# Approximate values from a learned model for real and hypothetical materials (not first-principles results)

ML-r2SCAN+rVV10 gives trigonal Se (10-10) on a rhombohedral Al₂O₃ (11-23) substrate (remark: this method failed a lab check) a work of separation of 0.6 J/m².
ML-r2SCAN+rVV10 predicts that cubic ErMg (110) on a tetragonal Ga₂AsP (112) [zincblende (110)] substrate (remark: this method failed a lab check) has a work of separation of 2.4 J/m².
ML-r2SCAN+rVV10 predicts that hexagonal Sr (0001) on an orthorhombic Sr₂Ta₂O₇ (010) substrate (remark: this method failed a lab check) has a work of separation of 1.3 J/m².
ML-r2SCAN+rVV10 gives Pnma LaLuO3(100) on P63/mmc LiNbO2(0001) (remark: this method failed a lab check) a work of separation of 1.1 J/m².
ML-r2SCAN+rVV10 gives Fm-3m Ca(100) on P-43m Cu3NbS4(100) (remark: this method failed a lab check) a work of separation of 1.9 J/m².
ML-r2SCAN+rVV10 predicts that cubic NdHg (111) on a tetragonal KrF₂ (112) substrate (remark: this method failed a lab check) has a work of separation of 5.5 J/m².
ML-r2SCAN+rVV10 predicts that tetragonal SnF₄ (001) on a cubic Ca₃SnO (110) substrate (remark: this method failed a lab check) has a work of separation of 2.6 J/m².
ML-r2SCAN+rVV10 predicts that rhombohedral SrCN₂ (11-20) on a cubic Cu (111) substrate (remark: this method failed a lab check) has a work of separation of 1.0 J/m².